Task: estimate the ML-r2SCAN result for Be4Al2Fe2GePd3 [#12].
Answer: estimated band gap E_g 0.00 eV

Task: estimate the ML-r2SCAN result for intermetallic RuPd2 [#227].
Answer: estimated band gap E_g 0.00 eV

Q: What does ML-r2SCAN+rVV10 give for the tantalum platinum telluride Ta2PtTe7 [#12]?
A: The estimated band gap E_g is 0.00 eV.

Task: estimate the ML-r2SCAN result for intermetallic La5Co2In [#71].
Answer: estimated band gap E_g 0.00 eV

Q: What does ML-r2SCAN give for RbV5S8 [Cm]?
A: The estimated band gap E_g is 0.14 eV.

Task: estimate the ML-r2SCAN result for intermetallic Ta20Co5Ni4Hg15 [#71].
Answer: estimated band gap E_g 0.00 eV

Task: estimate the ML-r2SCAN result for the sodium tungsten aluminum phosphide NaWAl26P26 [#216].
Answer: estimated band gap E_g 0.14 eV

Task: estimate the ML-r2SCAN+U result for K31Sr3Ti8NiSe31O4 [#1].
Answer: estimated band gap E_g 1.03 eV